Surrogate-model predictions

[ML-estimated r2SCAN+rVV10] β-Mn-type Mo3Al2C (100)/B2 VTc (100) interface: ideal work of separation = 6.13 J/m^2
[ML-estimated r2SCAN+rVV10] orthorhombic Ba2ZnSb2 (110)/rhombohedral lithium cobalt oxide (0001) interface: ideal work of separation = 1.04 J/m^2